Rough figures, taken from calculations and perturbed at random.

The predicted metastable (+2/+1) level relative to the valence band maximum for Mg_Zn-S_O in ZnO, using approximate hybrid DFT (HSE06), is -0.3 eV.
We report the approximate hybrid DFT (HSE06) metastable (+4/+3) level relative to the valence band maximum for C_O-Si_Al in α-Al2O3 as 1.6 eV.
For Sc on Ga's site next to interstitial Ga in wurtzite GaN (P63mc) (remark: Sc_Ga–Ga_i(+1) has rearranged away from the named sites; the host may rearrange around Sc_Ga–Ga_i(0)), the metastable (+1/0) level relative to the valence band maximum at the approximate hybrid DFT (HSE06) level of theory is 2.88 eV.
Modelling O_i-O_i in alpha-Al2O3 (R-3c, #167) with approximate hybrid DFT (HSE06), one finds that the metastable (0/−1) level relative to the valence band maximum is 4.59 eV.
